All values below are estimates from a machine-learned model of what the named method would give, not calculations or measurements. Some random noise has been added.

The surrogate r²SCAN prediction for the segregation energy (minimum dopant energy over interface sites minus its energy within the semiconductor) of an extra Nb atom between lattice sites at the buried interface of V3Pd-covered silicon(111) (remark: an idealized interface) is about -3.12 eV.
The segregation energy (negative when the best interface site is more stable than a site inside the semiconductor) that surrogate r²SCAN assigns to Ta2AlC on silicon(001) with a single O interstitial at the interface (remark: an idealized interface) is -0.2 eV.
The interfacial segregation energy (energy at the preferred interface site, taking the semiconductor interior as zero) obtained with surrogate r²SCAN for an extra Ti atom between lattice sites at the interface that silicon(111) forms with palladium monogermanide (remark: an idealized interface) is -1.7 eV.
For a single Pt interstitial at the interface of germanium(001) with an overlayer of scandium antimonide (remark: an idealized interface), surrogate r²SCAN gives the energy of segregation (dopant at the optimal interface site minus dopant in the semiconductor) as about -2.80 eV.
The value we adopt for the surrogate r²SCAN segregation energy per dopant atom of the silver/germanium(110) heterointerface hosting substitutional Sb on the Ge site (remark: an idealized interface) is about -1.46 eV.
Surrogate r²SCAN | the Nb interstitial at the interface that silicon(110) forms with beryllium (remark: an idealized interface) | interface segregation energy (lowest-energy interface site minus semiconductor bulk site) | -2.09 eV
